Estimates, from a fitted model

Reminder to self: ML-estimated bandgap of BTlSe2 [P2_1/c] = 1.65 eV.
Reminder to self: ML-estimated bandgap of Cs0.3K0.7Br = 7.14 eV.
Reminder to self: ML-estimated bandgap of Zn0.8Mg0.2Se = 3.14 eV.
Reminder to self: ML-estimated lattice constant c of Ta9Ge12O20F29 (I4/m) = 0.448 nm.
Reminder to self: ML-estimated bulk modulus of Tl3GeI3Br2 = 6.5 GPa.
Reminder to self: ML-estimated bandgap of PbNi(CoO2)4 = 1.04 eV.
Reminder to self: ML-estimated shear modulus of Al2SrHo2O7 = 110 gigapascals.
Reminder to self: ML-estimated heat of formation of Ca3P2S8 = -1.5 eV per atom.